Machine-learning estimates, not calculations

Task: estimate the ML-estimated DFT-HSE06 result for Ta on Hf's site next to interstitial vanadium (V, which isn't a vacancy) in HfO2 in Pca21.
Answer: pair binding energy for (Ta_Hf–vanadium_i)^{+1} from Ta_Hf^{+1} + vanadium_i^{0} (> 0 is attractive) 0.42 eV